Sc2ZnN (R3m) was studied in ML-r2SCAN+rVV10, where its G-modulus equals 52 GPa.